Estimates for ideal, clean interfaces

formula & method & remark & result \\
\hline
monoclinic BiVO$_{4}$(010)/tetragonal Ba$_{3}$SiO$_{5}$(001) & estimated r²SCAN+rVV10 & - & work of separation per unit area 1.3 J/m² \\
cubic CaO(100)/rhombohedral InSe(0001) & estimated r²SCAN+rVV10 & - & work of separation per unit area 0.37 J/m² \\
P63mc ZnO(10-10) on Fm-3m BaS(100) & estimated r²SCAN+rVV10 & - & work of separation per unit area 0.91 J/m² \\
hexagonal Ho(0001)/cubic HfRu(110) & estimated r²SCAN+rVV10 & - & work of separation per unit area 3.36 J/m² \\
Pca21 ZrO2(110) on Ama2 Sr2GeSe4(010) & estimated r²SCAN+rVV10 & - & work of separation per unit area 0.92 J/m² \\
hexagonal Ti$_{3}$Se$_{4}$(10$\bar{1}$0)/orthorhombic P$_{2}$O$_{5}$(100) & estimated r²SCAN+rVV10 & this method failed a lab check: work of separation & work of separation per unit area 0.77 J/m² \\
orthorhombic perovskite SrNbO$_{3}$(010)/cubic YP(100) & estimated r²SCAN+rVV10 & - & work of separation per unit area 1.96 J/m² \\
hexagonal Ru$_{2}$B$_{3}$(10$\bar{1}$2)/MAX-phase Zr$_{2}$InN(0001) & estimated r²SCAN+rVV10 & - & work of separation per unit area 4.99 J/m² \\
trigonal Ti$_{3}$O(0001)/monoclinic In$_{2}$Ge$_{2}$O$_{7}$(010) & estimated r²SCAN+rVV10 & this method failed a lab check: work of separation & work of separation per unit area 3.93 J/m² \\
fcc Cu(100)/orthorhombic SrCaSi(101) & estimated r²SCAN+rVV10 & this method failed a lab check: work of separation & work of separation per unit area 2.01 J/m² \\
hexagonal Cd(10$\bar{1}$0)/face-centered cubic Rh(100) & estimated r²SCAN+rVV10 & - & work of separation per unit area 3.48 J/m² \\
tetragonal Rb$_{2}$HgO$_{2}$(001)/tetragonal AlInAs$_{2}$(001) [zincblende (100)] & estimated r²SCAN+rVV10 & - & work of separation per unit area 0.62 J/m² \\
cubic Ir(111)/cubic ScB$_{12}$(111) & estimated r²SCAN+rVV10 & - & work of separation per unit area 5.54 J/m² \\
tetragonal TiAl(001)/cubic Fe(110) & estimated r²SCAN+rVV10 & - & work of separation per unit area 5.2 J/m² \\
P6322 Ni3N(10-11) on P-3m1 Co2AlSi2(01-11) & estimated r²SCAN+rVV10 & - & work of separation per unit area 4.12 J/m² \\
P63/mmc V2AlC(0001) on R-3m MgB9N(0001) & estimated r²SCAN+rVV10 & this method failed a lab check: work of separation & work of separation per unit area 4.83 J/m² \\
Im-3m Mo(100) on I41md NbP(101) & estimated r²SCAN+rVV10 & - & work of separation per unit area 4.78 J/m² \\
hexagonal Cd(0001)/cubic ZnSe(111)A & estimated r²SCAN+rVV10 & this method failed a lab check: work of separation & work of separation per unit area 0.63 J/m² \\
monoclinic Pd$_{5}$B$_{2}$(201)/cubic InSb(100) & estimated r²SCAN+rVV10 & this method failed a lab check: work of separation & work of separation per unit area 1.8 J/m² \\
cubic LaRh$_{2}$(111)/trigonal MgO$_{2}$H$_{2}$(0001) & estimated r²SCAN+rVV10 & this method failed a lab check: work of separation & work of separation per unit area 1.14 J/m² \\
monoclinic TaAs$_{2}$(10$\bar{1}$)/cubic TbHg(111) & estimated r²SCAN+rVV10 & - & work of separation per unit area 2.6 J/m² \\
orthorhombic perovskite YScO$_{3}$(110)/rhombohedral MgB$_{9}$N(0001) & estimated r²SCAN+rVV10 & - & work of separation per unit area 2.11 J/m² \\
cubic TbHg(110)/hexagonal LaGa$_{2}$(0001) & estimated r²SCAN+rVV10 & - & work of separation per unit area 2.09 J/m² \\
tetragonal Mo$_{3}$B$_{2}$(201)/rhombohedral Ni$_{3}$Se$_{2}$(10$\bar{1}$1) & estimated r²SCAN+rVV10 & - & work of separation per unit area 2.48 J/m² \\
hexagonal TaSi$_{2}$(10$\bar{1}$0)/triclinic Te$_{3}$SeO$_{8}$(001) & estimated r²SCAN+rVV10 & this method failed a lab check: work of separation & work of separation per unit area 2.59 J/m² \\
Cmcm ZrSi(001) on P63/mmc Hf(10-10) & estimated r²SCAN+rVV10 & - & work of separation per unit area 3.71 J/m² \\
fcc Cu(111)/orthorhombic SrCaSn(100) & estimated r²SCAN+rVV10 & this method failed a lab check: work of separation & work of separation per unit area 1.28 J/m² \\
Ni(001) coating on molybdenum disilicide-structured MoSi$_{2}$(101) & estimated r²SCAN+rVV10 & this method has passed no lab check, and failed one on pairs that react & interface separation energy 4.39 J/m² \\
P6/mmm ThIr5(10-10) on R3m MoS2(0001) & estimated r²SCAN+rVV10 & this method failed a lab check: work of separation & work of separation per unit area 1.68 J/m² \\
tetragonal TaO$_{2}$(110)/hexagonal Ho(10$\bar{1}$1) & estimated r²SCAN+rVV10 & - & work of separation per unit area 3.28 J/m² \\
trigonal HfSe$_{2}$(0001)/rhombohedral Ba$_{2}$PCl(10$\bar{1}$4) & estimated r²SCAN+rVV10 & - & work of separation per unit area 0.51 J/m² \\
hexagonal TaS$_{2}$(0001)/B32 LiGa(110) & estimated r²SCAN+rVV10 & - & work of separation per unit area 1.24 J/m² \\